These calculated values have been blurred a little, so none is exact.

The predicted 3D migration barrier for V_{Al}-mediated Cr_{Al} diffusion in Al (aluminium) (remark: The lowest form has the vacancy as far from the guest as the definition allows, so they may repel, and be kept together only by the definition), using approximate r2SCAN, is about 1.1 eV.
Density functional theory with approximate r2SCAN puts the lowest energy found relative to the nearest-neighbour configuration for defects 3.56 Å apart in charge state 0 for a defect pair of a substitutional Al dopant and a substitutional N dopant in diamond (carbon) at 2.45 eV.
Q: What is the approximate r2SCAN relative energy for Ga-site substitution in the fourth GaAs atomic layer (main interface site = 0) for Al_Ga or Al_In at the In₀.₅Ga₀.₅P/GaAs(001) interface (1.56×10¹⁴ per cm²)? A: about 0.11 eV.
[approximate r2SCAN+rVV10 with HSE06 band edges] The valence band offset of Ba₃Nb₂O₈ with respect to NiPS₃ for R-3m Ba3Nb2O8(0001) on C2/m NiPS3(001) is about 1.32 eV.
The approximate r2SCAN+rVV10 value of the work of separation W_sep for P4/nmm AcOBr(001) on P-4m2 InGaSb2(001) [zincblende (100)] is 0.77 J/m².
When a defect pair of a Si-for-Al substitution and a Si-for-Al substitution in α-aluminum(III) oxide (#167) is treated with approximate r2SCAN, the binding energy E_b (energy cost of separating the pair) for Si_{Al}[-1] + Si_{Al}[-1] -> (Si_{Al}-Si_{Al})[-2] is 1.89 eV.
In the approximate r2SCAN description of V_{Ti}-mediated Ga_{Ti} diffusion in Ti (titanium) (#194, hcp), the E_a for diffusion is 3.08 eV.
